Approximate values from a learned model for known or invented materials (not first-principles results).

With ML-r²SCAN+rVV10, we obtain for PtCd7Cs7Br16Cl7 (P-1) a modulus of rigidity of 8.1 GPa.
With ML-r2SCAN, we obtain for Bi2TeS2 (P3m1) a predicted E_gap of 1.11 eV.
With ML-r²SCAN with HSE06 band edges, we obtain for the CoGa3/InGaP2(001) interface (remark: this method failed a lab check) a φBn of 0.81 eV.
Calculations on a-Y0.38Si0.38Al0.24O1.381N0.206 with ML-r²SCAN with HSE06's shift (remark: a learned potential made the glass; this method failed a lab check) yield a predicted Tauc gap of 5.22 eV.
With ML-r2SCAN, we obtain for NH4LiBeF4 (Pna21) an average electron effective mass of 0.62 m₀.
Calculations on the (40-1) surface plane of Al7Pt4Y3 (C2/m) with ML-r2SCAN yield a WF of 3.91 eV.
With ML-HSE06 + SOC, we obtain for ZnS0.0625Te0.9375/In0.625Al0.375As on ZnTe(001) (remark: this method failed a lab check) a conduction band lineup (In0.625Al0.375As measured from ZnS0.0625Te0.9375) of -0.98 eV.
Calculations on WSi2(001) deposited on ZnO(0001)A with ML-r²SCAN+rVV10 (remark: this method failed a lab check) yield an ideal work of separation of 3.14 J/m^2.